A machine-learned model estimated all of the following values to approximate the stated functional; they are not calculations or measurements. Some random noise has been added.

The short answer is that the estimated HSE06 association energy (positive if bound) for neutral pair from neutral constituents for an Y–Nb defect pair (Y(Ge)–Nb(i)) in diamond-cubic germanium is 2.3 eV.
For reference, the estimated r²SCAN segregation energy (dopant energy at the best interface site minus that inside the semiconductor) for a single nitrogen interstitial placed at the Sr (fcc)-on-SiGe(001) interface (remark: an idealized interface) is -2.7 eV.
Here the binding energy for an adsorbed tungsten atom immediately neighbouring a single zirconium atom replacing W in WS2 monolayer (remark: all defects neutral) is given by estimated HSE06 as about 2.3 eV.
The estimated HSE06 data give the trap binding energy (last interstitial only, all species neutral, positive if trapped) for an extra fluorine atom between lattice sites held at a monovacancy with one Sb substituted in its first shell in diamond cubic silicon (#227) as 2.2 eV.
We report the estimated r²SCAN relaxed work of adhesion for Au(111) on TiO2-terminated cubic perovskite-type SrTiO3(001) with hydrogen at 2.2 atoms per nm² trapped beneath the film (remark: not checked against measurements) as 0.3 J/m^2.
We report the estimated HSE06 association energy (> 0 is attractive) for neutral defects for La_{Ge}-Se_{Ge} in diamond-cubic germanium (Fd-3m) as 2.8 eV.
Question: For nickel at an interstitial site paired with phosphorus on a lattice site (Ni_i–P_Ge) in diamond-cubic germanium, what is the pair binding energy for neutral defects (positive means attraction) in estimated HSE06? Answer: 0.98 eV.
System: aluminum on the Si sublattice where Rh3Se8 (relaxed from COD 9008145) meets Si(001) (remark: an idealized interface); functional: estimated r²SCAN; dopant segregation energy: -2.0 eV.
In the case of the NiAl(110)/N-terminated TaN(11-21) (ε-TaN type) stack with 4.3 atoms/nm² of oxygen between the layers (remark: this method has passed no lab check, and failed one on pairs that react), the separation energy per unit area (after relaxation, impurity kept on the side that minimizes the energy) from estimated r²SCAN+rVV10 is about 1.8 J/m^2.
The estimated HSE06 value of the association energy for neutral defects (positive = bound) for Cl on N's site next to O on N's site in wurtzite AlN (P63mc) is about 1.4 eV.
